{"compound": "Ba3Sn2MoO9 (barium tin molybdenum oxide)", "space_group": "P-3m1", "method": "ML-r2SCAN+U", "log moment slope with log volume": 0.2}
{"compound": "Sc6MnTl6Pd6", "space_group": "C2/c", "method": "ML-r²SCAN", "log moment slope with log volume": 0.3}
{"compound": "La4Mo3O12 (lanthanum molybdenum oxide)", "space_group": "P-1", "method": "ML-r2SCAN+U+rVV10", "log moment slope with log volume": 0.3}
{"compound": "Mn3PdP (manganese palladium phosphide)", "space_group": "Pm-3m", "method": "ML-r²SCAN", "log moment slope with log volume": 0.7}
{"compound": "C6FeKN6Rb2", "space_group": "P21/c", "method": "ML-r²SCAN", "log moment slope with log volume": 0.1}
{"compound": "ScFeVO6 (scandium iron vanadium oxide)", "space_group": "P42nm", "method": "ML-r2SCAN+U", "log moment slope with log volume": 0.5}
{"compound": "Ba2YCr3O8 (barium yttrium chromium oxide)", "space_group": "P4/mmm", "method": "ML-r2SCAN+U", "log moment slope with log volume": 0.3}
{"compound": "CuHfTiS4", "space_group": "Imma", "method": "ML-r²SCAN", "log moment slope with log volume": 2.0}
{"compound": "Cs5Ca5Tl2CuF20", "space_group": "Pmma", "method": "ML-r²SCAN", "log moment slope with log volume": 0.0}
{"compound": "CuGe2O6Zn", "space_group": "P-1", "method": "ML-r²SCAN", "log moment slope with log volume": 0.0}
{"compound": "RhAlCoF6 (rhodium aluminum cobalt fluoride)", "space_group": "C2/c", "method": "ML-r2SCAN+U", "log moment slope with log volume": 0.0}
{"compound": "BaYNiO4 (barium yttrium nickel oxide)", "space_group": "P21/m", "method": "ML-r2SCAN+U", "log moment slope with log volume": 0.8}
{"compound": "intermetallic Cu4Pt4Tl", "space_group": "I4/mmm", "method": "ML-r²SCAN", "log moment slope with log volume": 2.7}
{"compound": "Fe6ZnSi (iron zinc silicide)", "space_group": "P-6m2", "method": "ML-r²SCAN", "log moment slope with log volume": 0.7}
{"compound": "GeIr2O6", "space_group": "Pmma", "method": "ML-r²SCAN", "log moment slope with log volume": 2.5}
{"compound": "ZnCrRhO4 (zinc chromium rhodium oxide)", "space_group": "Imma", "method": "ML-r2SCAN+U", "log moment slope with log volume": 0.2}